# Properties predicted by machine learning for materials that may not exist

[ML-r2SCAN] CdGe2O5 (Pbam): maximum phonon gap = 7 cm-1
[ML-HSE06] Cs5SbS (Immm): estimated direct gap Eg^dir = 1.04 eV
[ML-r²SCAN shifted to the HSE06 gap] Sr(OH)F (P212121): α_direct at λ = 589 nm = 0.0 per μm
[ML-r2SCAN] CuSSbSe2Sr (Cmcm): electronic polarizability volume = 26.9 Å³ per formula unit
[ML-r²SCAN+U] Fe3Co4Sb3P4O23 (P-1): highest spin moment in any atom-centred sphere = 3.57 Bohr magnetons
[ML-r2SCAN] B2C2Mo3Ta (Amm2): estimated band gap with SOC = 0.00 eV
[ML-r²SCAN shifted to the HSE06 gap] NNbO3Ti (P1): ideal solar conversion efficiency of a 0.5 micron thick PV cell without phonon-assisted absorption = 2.4 %
[ML-r2SCAN] MnIr3Ga2 (Cmmm): spectral reflectance R(λ) at 550 nm = 47.6 %
[ML-r²SCAN+U] Ni15O19Si2 (P-31m): saturation magnetic polarisation Js = 0.007 T
[ML-r²SCAN shifted to the HSE06 gap] Cs8TeSe3 (I4/mmm): refractive index along the c axis at 589 nm = 2.03
[ML-r2SCAN] scandium zirconium tantalum carbide Sc3Zr3TaC8 (P4bm): reflectivity at the dip = 36.1 %
[ML-r2SCAN] AgBaCd2 (Fm-3m): formation energy per atom including spin-orbit coupling = -0.22 eV per atom
[ML-r2SCAN] Y-Ni-Ga compound YNiGa4 (Cmcm): hyperbolic window width = 0.000 eV
[ML-r²SCAN+rVV10] BaSrInSnN (R3): ρλ along the most favorable axis = 318 ×10⁻¹⁶ Ω m²
[ML-r2SCAN] barium calcium fluoride BaCaF4 (R-3m): m*h,∥c = 5.3 m₀
[ML-r2SCAN] bismuth manganese selenide BiMnSe2 (R-3m): universal anisotropy index A^U = 6.1
[ML-r2SCAN] Na3AlBi3Sb3As2 (Pm): estimated V(dE_g/dV) = -0.69 eV
[ML-r2SCAN] lanthanum molybdenum oxide La3MoO6 (P21/m): optical reflectivity at photon energies below Eg = 0.145
[ML-HSE06] Ni2TiO4 (nickel orthotitanate) (Imm2): electronic polarizability volume = 9.6 Å³ per formula unit
[ML-r2SCAN] nickel germanide NiGe4 (I4/mmm): average imaginary part of the interband relative permittivity (800–2500 nm) = 43.9
[ML-r²SCAN+rVV10] fluorite-type HgF2(100) on a tetragonal GeO2(100) substrate, coincidence cell 2: interface dipole barrier = -0.54 eV
[ML-r2SCAN] Hf2TaN (P63/mmc): ε2 at 0.75 eV excluding the intraband (Drude) term = 32.7
[ML-r2SCAN] Ca2Cu3HgO8Zn2 (P4/mmm): effective hole mass parallel to the ab plane = 0.40 m₀
[ML-r2SCAN] BiGeO5Sc (C2/c): atomic volume = 13.4 A^3/atom